Rough figures, taken from calculations and perturbed at random

corundum aluminum oxide, diffusion of interstitial C, 4+ charge state by approximate HSE06 (remark: r2SCAN's barrier changed by +0.65 eV from the smaller supercell to the larger, so it may not be converged in the cell's size) => migration barrier (in all three dimensions) 4.24 eV
α-quartz germania (P3$_1$21), Al$_{Ge}$–F$_{O}$ by approximate HSE06 (remark: Al_Ge–F_O(-2) is lower with its parts further apart) => transition level above valence band (0/-2) 5.64 eV